Estimates for ideal, clean interfaces

Im-3m Li(111) on P6/mmm ScB2(10-11) by ML-r2SCAN+rVV10 => work of separation 2.04 J/m²